# Estimates from a network trained on simulations

With ML-r²SCAN+rVV10, we obtain for face-centered cubic Pt(110) deposited on hexagonal Pt2B(0001) (remark: this method failed a lab check) an interfacial work of separation of 4.02 J/m².